Surrogate-model predictions

ZnSe, (P_{Se} + Na_{Zn}) complex by ML-DFT-HSE06 (remark: shallow levels aren't counted) -> (0/-1) acceptor level above the valence band 0.8 eV
monoclinic HfO2 in P2_1/c, (Sn_{Hf} + Mn_{Hf}) complex by estimated DFT-HSE06 -> binding energy (Mn_{Hf}[-3] + Sn_{Hf}[-2] ⇌ (Mn_{Hf}–Sn_{Hf})[-5], energy cost of separating the pair) -1 eV
ordered Hf0.5Zr0.5O2 in Pc, (Zr_{i} + Hf_{Zr}) complex, alloy in an ordered configuration by estimated DFT-HSE06 (remark: shallow levels aren't counted) -> (+2/+1) double donor level above the valence band 4.25 eV
zircon (ZrSiO4), (K_{Zr} + F_{O}) complex by ML-estimated DFT-HSE06 (remark: shallow levels aren't counted) -> (-2/-4) transition level above the valence band 6.4 eV
AlN, (Ca_{Al} + Ag_{Al}) complex by ML-predicted DFT-HSE06 (remark: shallow levels aren't counted) -> (0/-1) acceptor level above the valence band 1.13 eV
beta-Ga2O3 in C2/m, Fe on Ga's site next to interstitial Co by ML-estimated DFT-HSE06 -> binding energy (neutral defects, energy cost of separating the pair) 1.14 eV
rutile SnO2 in P42/mnm, Ca on Sn's site next to Zn on Sn's site by ML-predicted DFT-HSE06 -> binding energy (Ca_{Sn}[-1] + Zn_{Sn}[0] ⇌ (Ca_{Sn}–Zn_{Sn})[-1], energy cost of separating the pair) 1.39 eV
4H-SiC in P63mc, Bi on C's site next to Ge on Si's site by ML-estimated DFT-HSE06 -> binding energy (neutral defects, energy cost of separating the pair) -0.02 eV
Al2O3 in C2/m, Si migration by the vacancy mechanism, θ-phase, on O's site, paired with a vacancy of O, charge 0 by surrogate DFT-r2SCAN -> migration barrier 3.32 eV
monoclinic ZrO2, interstitial vanadium diffusion, net charge +5 by surrogate DFT-r2SCAN -> migration barrier 2 eV
β-Si3N4, (Sn_{Si} + Li_{Si}) complex by surrogate DFT-HSE06 (remark: shallow levels aren't counted) -> (0/-1) acceptor level above the valence band 0.87 eV
Si, (Fe_{i} + Cr_{i}) complex by ML-DFT-HSE06 (remark: shallow levels aren't counted) -> (+1/0) donor level above the valence band 1.03 eV
GaP, diffusion of the F_{P}-Vac_{P} complex, singly positive by surrogate DFT-r2SCAN -> migration barrier 2.61 eV
bixbyite In2O3, interstitial Pd (Pd_{i}) diffusion, triply positive by estimated DFT-r2SCAN -> migration barrier 1.24 eV
h-BN in P6_3/mmc, (Re_{B} + O_{N}) complex by estimated DFT-HSE06 -> binding energy (O_{N}[+1] + Re_{B}[-1] ⇌ (O_{N}–Re_{B})[0], energy cost of separating the pair) 2.87 eV
zinc-blende Si0.5Ge0.5, (Ni_{i} + Cr_{i}) complex, alloy in an ordered configuration by surrogate DFT-HSE06 -> binding energy (Cr_{i}[0] + Ni_{i}[0] ⇌ (Cr_{i}–Ni_{i})[0], energy cost of separating the pair) 0.42 eV
low quartz (SiO2), (Si_{i} + Sb_{Si}) complex by ML-estimated DFT-HSE06 -> binding energy (Sb_{Si}[+1] + Si_{i}[+2] ⇌ (Sb_{Si}–Si_{i})[+3], energy cost of separating the pair) -1.67 eV
zircon-type HfSiO4, (P_{Si} + C_{Si}) complex by ML-predicted DFT-HSE06 -> binding energy (EF at the VBM, energy cost of separating the pair) -0.55 eV
cubic Y2O3 in Ia-3, F on O's site next to interstitial C by ML-DFT-HSE06 -> binding energy (F_{O}[+1] + C_{i}[+1] ⇌ (F_{O}–C_{i})[+2], energy cost of separating the pair) -0.15 eV
GaN, (W_{Ga} + F_{N}) complex by ML-estimated DFT-HSE06 -> binding energy (F_{N}[+1] + W_{Ga}[+1] ⇌ (F_{N}–W_{Ga})[+2], energy cost of separating the pair) 0.54 eV
GaAs, diffusion of the C_{As}-Vac_{As} complex, net charge 0 by ML-DFT-r2SCAN -> migration barrier 2.59 eV
C54 TiSi2, diffusion of the Mn_{Si}-Vac_{Si} complex by estimated DFT-r2SCAN -> migration barrier 1.14 eV
α-quartz GeO2, (Vac_{Ge} + Fe_{Ge}) complex by estimated DFT-HSE06 -> binding energy (Fe_{Ge}[-1] + Vac_{Ge}[-2] ⇌ (Fe_{Ge}–Vac_{Ge})[-3], energy cost of separating the pair) 0.02 eV
fluorite-type CaF2, diffusion of the Ta_{Ca}-Vac_{Ca} complex, singly positive by ML-DFT-HSE06 -> migration barrier 2.91 eV